Na2HgTe2 [Ibam], Hg on Te's site, in the growth that favours it most
functional: ML-r²SCAN+rVV10 with HSE06 band edges
remark: further charges may be stable
energy of defect formation with the Fermi level at the gap centre: 1.43 eV